According to ML-DFT-r2SCAN, the Zr-Ta-Pd compound ZrTaPd6 (P6_3/mmc) has a dielectric loss factor ε″ at 633 nm wavelength of 34.

According to ML-DFT-r2SCAN, the Ti-Cu-Ga compound Ti3Cu4Ga2 (C2/m) has a dielectric loss factor ε″ at 633 nm wavelength of 19.